Estimates, from a fitted model

For each compound: ML-estimated bandgap [eV]; ML-estimated hardness [gigapascals]
K0.95Rb0.05ErO2: 5.94, 4.15
KGdO2: 5.28, 3.49
Tl0.04SnSe3Pb1.96 (Fm-3m): 0.08, 0.53
TaO1.9C0.1F: 3.79, 7.3
LiLaSi0.95Sn0.05S4: 3.59, 2.95
Ba0.2Sr0.8O: 4.92, 4.86
CsMgAs: 1.28, 2.26
Ag8OsO6: 0.83, 1.98
CrAg2Se3: 0.45, 1.17
K2LiAlAs2: 1.67, 2.48
Li0.86GaCu0.14O2: 3.05, 6.3
Sr0.04B0.96AsH5CO4F: 5.18, 1.95
Tb4PrAsS9: 2.08, 3.20
Rb0.75Cs1.25NaYI6: 3.73, 0.69
CaNbPO2: 1.14, 7.3
Na2Cr0.92S0.08O4: 2.51, 2.53